Predictions of a model fitted to DFT for real and hypothetical materials (not calculations)

Task: estimate the ML-r²SCAN+rVV10 result for AgGa4P3Se2 [P1, no. 1].
Answer: predicted E_gap 1.19 eV

Task: estimate the ML-r²SCAN result for DyZn5Al3 [I4/mmm] (remark: 4f levels left out).
Answer: predicted E_gap 0.00 eV

Q: What does ML-r²SCAN give for AuAlSiO4 [R3c]?
A: The predicted E_gap is 1.98 eV.

Q: What does ML-r²SCAN give for LiRhS4 [P2_1/c, no. 14]?
A: The predicted E_gap is 0.60 eV.

Task: estimate the ML-r²SCAN+U+rVV10 result for Cd2PuI8 [C2/m, no. 12].
Answer: predicted E_gap 0.64 eV

Task: estimate the ML-r²SCAN+U result for Ba3Mn2O6 [I4/mmm, no. 139].
Answer: predicted E_gap 0.63 eV

Q: What does ML-r²SCAN+U give for Li4Ba3Pd3Nb2O16 [C2/m, no. 12]?
A: The predicted E_gap is 1.49 eV.

Q: What does ML-r²SCAN give for Ba2RhAg3Zn4 [P-4m2]?
A: The predicted E_gap is 0.00 eV.

Task: estimate the ML-r²SCAN+rVV10 result for La4TiMnSe2 [P2/m, no. 10].
Answer: predicted E_gap 0.00 eV

Q: What does ML-r²SCAN+D4 give for Sc5SiS4 [I4/m, no. 87]?
A: The predicted E_gap is 0.00 eV.

Task: estimate the ML-r²SCAN result for Dy3Sc2Ga3O12 [P1] (remark: 4f levels left out).
Answer: predicted E_gap 4.89 eV

Task: estimate the ML-r²SCAN result for Mg4NiO5 [C2/c, no. 15].
Answer: predicted E_gap 3.06 eV

Task: estimate the ML-r²SCAN result for InGaO2 [I4mm, no. 107].
Answer: predicted E_gap 0.09 eV

Q: What does ML-r²SCAN give for RhSb2B [Cmcm, no. 63]?
A: The predicted E_gap is 0.00 eV.

Task: estimate the ML-TASK result for HfS2O8 [P2_13, no. 198].
Answer: predicted E_gap 6.40 eV

Q: What does ML-r²SCAN+U+rVV10 give for Ni(CO3)(O2) [P1, no. 1]?
A: The predicted E_gap is 2.10 eV.